These calculated values have been blurred a little, so none is exact.

Here the segregation energy from the bulk for B_Si at the a-Ti0.33(Si,Ge)0.67/Si0.5Ge0.5 contact (sample 2, plane 1, site 1, neighbours: 2 Ge, 2 Si) is given by approximate r2SCAN (Ansatz, on VASP's structure) as 0.3 eV.
Our approximate r2SCAN (VASP, relaxed, k points: 4) estimate of the segregation energy from the bulk for sample 7 of silicon contacted by amorphous Ti0.50Si0.50 with the Si atom at site 1 of plane 2 (adjacent to 1 Ti and 4 Si) replaced by P is -0.3 eV.
Property: segregation energy from the bulk; system: As_Si at the a-Ti0.50Si0.50/Si contact (plane 5, site 1, 4 Si neighbours, sample 11); approximate HSE06 (VASP, unrelaxed, k points: 2) value: -0.2 eV.
The approximate HSE06 (VASP, unrelaxed, spin orbit: False) data give the segregation energy from the bulk for Sn_Si at the a-Ti0.33Si0.67/Si contact (plane 2, site 2, 4 Si neighbours, sample 4) as -0.17 eV.
In the approximate HSE06+SOC description of the phosphorus interstitial at site 2 (1 Ti and 4 Si neighbours) in an amorphous Ti0.50Si0.50 contact layer on silicon (sample 1), the segregation energy from the bulk is -0.57 eV.
This section concerns As_Si at the a-Pt0.50Si0.50/Si contact (plane 5, site 1, 4 Si neighbours, sample 3), whose segregation energy from the bulk in approximate HSE06+SOC is about -0.99 eV.
[approximate HSE06 (Ansatz, unrelaxed)] The segregation energy from the bulk for B substituting for Si on the film side of the interface between Si and amorphous Ti0.50Si0.50 (sample 14, site 2, coordinated by 4 Ti and 2 Si) is about -1.31 eV.
